orthorhombic BaHf2Ge4Se10 [Immm] by ML-r2SCAN+rVV10 → electron effective mass 0.48 m_e
monoclinic TlMgVBr6 [C2] by ML-r2SCAN+U+rVV10 → electron effective mass 5.8 m_e